| Formula | Functional | Remark | Conduction band offset (CBO, barrier for electrons) [eV] |
|---|---|---|---|
| amorphous holmium oxide/monolayer molybdenum ditelluride | ML-r2SCAN with hybrid band edges | a learned potential made the glass; this method failed a lab check; 4f levels left out | 2.7 |
| amorphous aluminum tantalate/InGaAs2 | ML-r2SCAN with hybrid band edges | a learned potential made the glass; this method failed a lab check | 2.5 |
| amorphous La0.9Tm0.1O1.5/gallium nitride | ML-r2SCAN with hybrid band edges | a learned potential made the glass; this method failed a lab check; 4f levels left out | 1.7 |
| amorphous Tb0.7Er0.3O1.5/InGaAs2 | ML-r2SCAN with hybrid band edges | a learned potential made the glass; this method failed a lab check; 4f levels left out | 2.5 |
| amorphous Si0.9Y0.1O1.95 on 4H-SiC | ML-r2SCAN with hybrid band edges | a learned potential made the glass; this method failed a lab check | 2.7 |
| amorphous Ga0.6Y0.4O1.29N0.14 on GaN | ML-r2SCAN with hybrid band edges | a learned potential made the glass; this method failed a lab check | 0.8 |
| amorphous SnO2 on InGaP2 | ML-r2SCAN with hybrid band edges | a learned potential made the glass; this method failed a lab check | -1.3 |
| amorphous barium oxide/germanium | ML-r2SCAN with hybrid band edges | a learned potential made the glass; this method failed a lab check | 1.6 |
| amorphous Al0.6Ta0.4O1.63N0.18/4H-SiC | ML-r2SCAN with hybrid band edges | a learned potential made the glass; this method failed a lab check | 0.4 |
| amorphous Al0.8Y0.2O1.5/monolayer tungsten diselenide | ML-r2SCAN with hybrid band edges | a learned potential made the glass; this method failed a lab check | 1.7 |
| amorphous In0.7Al0.3O0.91N0.39 on GaN | ML-r2SCAN with hybrid band edges | a learned potential made the glass; this method failed a lab check | -1.1 |
| amorphous Sr0.6Zr0.4O1.4/indium arsenide | ML-r2SCAN with hybrid band edges | a learned potential made the glass; this method failed a lab check | 3.1 |
| amorphous ZrN0.8O0.8/indium arsenide | ML-r2SCAN with hybrid band edges | a learned potential made the glass; this method failed a lab check | 1.9 |
| amorphous Be0.9Hf0.1O1.1/monolayer molybdenum disulfide | ML-r2SCAN with hybrid band edges | a learned potential made the glass; this method failed a lab check | 3.6 |
| amorphous yttrium hafnate/gallium nitride | ML-r2SCAN with hybrid band edges | a learned potential made the glass; this method failed a lab check | 1.7 |
| amorphous Ti0.7Cu0.3O1.7/4H-SiC | ML-r2SCAN with hybrid band edges | a learned potential made the glass; this method failed a lab check | -0.3 |